Surrogate-model predictions

Crystal; Space group; Case; Theory; Result
zinc-blende indium(III) phosphide; -; Ga_P-Si_In associate; ML-predicted HSE06; binding energy of the complex (Ga_P^{+1} + Si_In^{+1} → (Ga_P-Si_In)^{+2}, > 0 is attractive) 0.2 eV
wurtzite beryllia; -; Sc_Be-Li_i associate; ML-predicted HSE06; binding energy of the complex (neutral defects, > 0 is attractive) 3.2 eV
wurtzite GaN; P63mc; Mo on Ga's site next to interstitial H; ML-HSE06; binding energy of the complex (Mo_Ga^{+2} + H_i^{+1} → (Mo_Ga-H_i)^{+3}, > 0 is attractive) -0.76 eV
InGaZnO4 (indium gallium zinc oxide); P2/m; Re_Zn-Ti_In associate, alloy with ordered site occupancy; estimated HSE06; binding energy of the complex (Re_Zn^{+1} + Ti_In^{+1} → (Re_Zn-Ti_In)^{+2}, > 0 is attractive) -0.18 eV
ordered Hf0.5Zr0.5O2; Pc; Ti_Zr-Co_i associate, alloy with ordered site occupancy; surrogate HSE06; binding energy of the complex (Ti_Zr^{0} + Co_i^{+3} → (Ti_Zr-Co_i)^{+3}, > 0 is attractive) 0.53 eV
w-aluminium nitride; -; C_N-La_Al associate; ML-estimated HSE06; binding energy of the complex (C_N^{0} + La_Al^{0} → (C_N-La_Al)^{0}, > 0 is attractive) 0.79 eV
diamond cubic Si; Fd-3m; interstitial H next to interstitial Ni; surrogate HSE06; binding energy of the complex (Fermi level at the conduction band minimum, > 0 is attractive) 0.6 eV
α-quartz SiO2; P3221; P on Si's site next to Si on O's site; ML-predicted HSE06; binding energy of the complex (P_Si^{-1} + Si_O^{-2} → (P_Si-Si_O)^{-3}, > 0 is attractive) 1.12 eV
zircon (ZrSiO4); -; Mg_Si-Ti_Zr associate; ML-estimated HSE06; binding energy of the complex (Mg_Si^{0} + Ti_Zr^{0} → (Mg_Si-Ti_Zr)^{0}, > 0 is attractive) 0.68 eV
θ-aluminium oxide; -; As_O-P_O associate; ML-HSE06; binding energy of the complex (As_O^{+2} + P_O^{+1} → (As_O-P_O)^{+3}, > 0 is attractive) 2.04 eV
4H-SiC; P63mc; S on Si's site next to interstitial Be; surrogate HSE06; binding energy of the complex (S_Si^{0} + Be_i^{0} → (S_Si-Be_i)^{0}, > 0 is attractive) 1.33 eV
HfSiO4; I41/amd; Be on Hf's site next to interstitial H; ML-predicted HSE06; binding energy of the complex (Be_Hf^{+1} + H_i^{+1} → (Be_Hf-H_i)^{+2}, > 0 is attractive) 0.81 eV
monoclinic zirconium oxide; -; Ba_Zr-Na_Zr associate; estimated HSE06; binding energy of the complex (Ba_Zr^{-2} + Na_Zr^{-3} → (Ba_Zr-Na_Zr)^{-5}, > 0 is attractive) -0.64 eV
β-trisilicon tetranitride; -; P_N-Sn_Si associate; ML-HSE06; binding energy of the complex (P_N^{0} + Sn_Si^{0} → (P_N-Sn_Si)^{0}, > 0 is attractive) 0.18 eV
molybdenite (molybdenum(IV) sulfide); P63/mmc; F_S-Se_S associate; ML-HSE06; binding energy of the complex (neutral defects, > 0 is attractive) 0.05 eV
zinc-blende Si0.5Ge0.5; -; Bi_Ge-C_Si associate, alloy with ordered site occupancy; estimated HSE06; binding energy of the complex (Bi_Ge^{+1} + C_Si^{0} + 2 e⁻ → (Bi_Ge-C_Si)^{-1}, > 0 is attractive) 0.46 eV
bixbyite In2O3; Ia-3; N on O's site next to interstitial Fe; estimated HSE06; binding energy of the complex (N_O^{-1} + Fe_i^{+1} → (N_O-Fe_i)^{0}, > 0 is attractive) 0.8 eV
cubic yttrium(III) oxide; -; Be_Y-Cd_Y associate; ML-estimated HSE06; binding energy of the complex (Be_Y^{-1} + Cd_Y^{-1} → (Be_Y-Cd_Y)^{-2}, > 0 is attractive) 0.07 eV
diamond (carbon); -; Fe_C-Cu_i associate; ML-estimated HSE06; binding energy of the complex (Fermi level in the middle of the gap, > 0 is attractive) 1.8 eV
monoclinic gallia; -; Mo_Ga-Cl_i associate; ML-HSE06; binding energy of the complex (Mo_Ga^{0} + Cl_i^{0} → (Mo_Ga-Cl_i)^{0}, > 0 is attractive) 0.71 eV
germanium-I; -; Au_Ge-Sb_Ge associate; ML-HSE06; binding energy of the complex (neutral defects, > 0 is attractive) 1.08 eV
wurtzite ZnO; P63mc; Fe on Zn's site next to Sc on Zn's site; estimated HSE06; binding energy of the complex (neutral defects, > 0 is attractive) 0.12 eV
alpha-SnO; P4/nmm; Mo on Sn's site next to Sc on Sn's site; surrogate HSE06; binding energy of the complex (Fermi level at the valence band maximum, > 0 is attractive) 0.04 eV
rutile germanium oxide; P42/mnm; Al_Ge-Li_Ge associate; surrogate HSE06; binding energy of the complex (Al_Ge^{-1} + Li_Ge^{-1} → (Al_Ge-Li_Ge)^{-2}, > 0 is attractive) -0.04 eV